Compound  Symmetry  System  Theory  Remark  Result
single-layer MoSe2 in contact with TaSe2  -  -  ML-r2SCAN+rVV10 with HSE06 band edges  this method failed a lab check  n-type barrier height 1.58 eV
monoclinic Ba2BiTaO6(1 1 1)  -  -  ML-r2SCAN+rVV10  -  ionization energy 5.52 eV
tetragonal CoSn2(101) on top of rhombohedral perovskite CsGeI3(11-20), coincidence cell 2  -  -  ML-r2SCAN+rVV10  this method failed a lab check  interfacial work of separation 0.25 J/m²
TiTa4Ge5 (titanium tantalum germanide)  P4/mmm  -  ML-DFT (r2SCAN)  -  predicted bandgap energy 0.00 eV
Cd0.25Mg0.75S0.1875Se0.8125/InP (substrate: Hg0.25Mg0.75Se(001))  -  -  ML-HSE06 with spin–orbit coupling  this method failed a lab check  band offset VBM(Cd0.25Mg0.75S0.1875Se0.8125) − VBM(InP) -1.12 eV
Sr4Fe8Si7Ge  Amm2  -  ML-DFT (r2SCAN)  -  average linear thermal expansion coefficient at 300 K 11.4 ppm/K
Ta2AlC on Si(001), with segregated Zn  -  -  ML-DFT (r2SCAN)  -  areal energy density of the interface 0.86 J/m²
CdScAsTe  R3m  V_Cd center  ML-r2SCAN+rVV10 with HSE06 band edges  further charges may be stable  charge-state transition level (-/0) referenced to the VBM 0.02 eV
Ba2Ra2GdNp2ScO12  Cm  -  ML-hybrid DFT (HSE06)  -  predicted bandgap energy 2.89 eV
amorphous LaTaOx (La:Ta = 52:48)  -  -  ML-r2SCAN+rVV10  a learned potential made the glass  elastic modulus (E) 85 GPa
GaAs1−xPx (x = 0.9375)/GaAs1−xPx (x = 0.6875) (substrate: Al0.5625Ga0.4375P(001))  -  -  ML-HSE06 with spin–orbit coupling  this method failed a lab check  band offset VBM(GaAs0.0625P0.9375) − VBM(GaAs0.3125P0.6875) -0.20 eV
amorphous Zr44Al39Hf17 oxide  -  -  ML-r2SCAN+rVV10  a learned potential made the glass  elastic modulus (E) 147 GPa
Na3Li3Cd5Ge3SO13  P-1  -  ML-r2SCAN0  without LO-TO splitting  highest-frequency Γ mode without LO–TO splitting 814 cm⁻¹
amorphous YAlSiTaOx (Y:Al:Si:Ta = 37:26:22:15)  -  -  ML-hybrid DFT (HSE06)  a learned potential made the glass  predicted gap with tail states 5.30 eV
tetragonal Sn(101) contact to tetragonal InGaP2(100) [zincblende (110)]  -  -  ML-r2SCAN+rVV10 with HSE06 band edges  this method failed a lab check  n-type barrier height 1.01 eV
Mn3(AsO4)2  P21/c  -  ML-r2SCAN+U  -  me* 0.44 m_0
MgGeO3  Cmcm  Fe on Mg's site  ML-hybrid DFT (HSE06)  further charges may be stable  charge-state transition level (0/+) referenced to the VBM 2.74 eV
Si1−xGex (x = 0.34375)/Si1−xGex (x = 0.4375) (substrate: Si0.25Ge0.75(001))  -  -  ML-HSE06 with spin–orbit coupling  this method failed a lab check  band offset VBM(Si0.65625Ge0.34375) − VBM(Si0.5625Ge0.4375) -0.04 eV
Hf6MoC8 (hafnium molybdenum carbide)  Fm-3m  -  ML-DFT (r2SCAN)  -  bulk elastic modulus 256 GPa
Co4SnSe8 (cobalt tin selenide)  F-43m  -  ML-hybrid DFT (HSE06)  -  clamped-ion dielectric permittivity ε(∞) 13.8
BaGa2O3S  Imm2  Ba_i center  ML-hybrid DFT (HSE06)  further charges may be stable  charge-state transition level (0/+) referenced to the VBM 4.12 eV
GaAs/In0.5Ga0.5As0.8125P0.1875 (substrate: GaAs(001))  -  -  ML-HSE06 with spin–orbit coupling  this method failed a lab check  band offset VBM(GaAs) − VBM(In0.5Ga0.5As0.8125P0.1875) -0.08 eV
Ca3BN2I3  R32  V_Ca^{0} center, Ca-rich  ML-DFT (r2SCAN)  -  E_form 6.87 eV
Pt-Pd-In compound Pt2PdIn  P21/m  (1 0 0) facet  ML-DFT (r2SCAN)  -  E_surf 1.44 J/m²
RbTmNiCO6  F-43m  -  ML-r2SCAN+U  -  bulk elastic modulus 138 GPa
Li3Mo4O8 (lithium molybdenum oxide)  P21  -  ML-r2SCAN+U  -  me* 13.9 m_0
Ga5As4P  R3m  -  ML-r2SCAN+rVV10  -  me* 0.092 m_0
MgPd6Sb2 (magnesium palladium antimonide)  C2/m  -  ML-DFT (r2SCAN)  -  plasma frequency 5.01 eV
AlPa3N6  Cmc21  -  ML-r2SCANh  -  clamped-ion dielectric permittivity ε(∞) 8.2
Bi2Se2S  R3m  Pb_Bi center  ML-r2SCAN+rVV10 with HSE06 band edges  further charges may be stable  charge-state transition level (-/0) referenced to the VBM 0.02 eV
amorphous Ti-Si-O-N (cation ratio Ti:Si = 73:27, N/(N+O) = 0.33)  -  -  ML-DFT (r2SCAN)  a learned potential made the glass  formation energy -2.22 eV/atom
fcc Cu(100) contact to tetragonal SnO2(101)  -  -  ML-r2SCAN+rVV10 with HSE06 band edges  this method failed a lab check  n-type barrier height 0.03 eV